ML estimates for materials that may not exist (not simulated directly)

Mo$_2$YN$_5$ (C2/c); ML-r²SCAN; electronic permittivity by r2SCAN 10.6